Task: estimate the ML-HSE06 + spin-orbit coupling result for an InAs/In$_{0.3125}$Al$_{0.4375}$Ga$_{0.25}$As heterostructure (substrate: InP(001)) (remark: this method failed a lab check).
Answer: valence-band edge of InAs above that of In$_{0.3125}$Al$_{0.4375}$Ga$_{0.25}$As 0.31 eV

Task: estimate the ML-r²SCAN+rVV10 with HSE06 band edges result for Pm-3m RbCaF3(100) on P-4m2 AlInP2(001) [zincblende (100)].
Answer: valence-band edge of RbCaF$_3$ above that of AlInP$_2$ -4.48 eV

Task: estimate the ML-r2SCAN meta-GGA result for KHSeO$_4$ (I4/m).
Answer: predicted band gap 4.71 eV

Q: What does ML-r2SCAN meta-GGA give for Sn-doped Cu at 800 K?
A: The segregation free energy at grain boundaries (ΔF$_{seg}$) is -0.60 eV.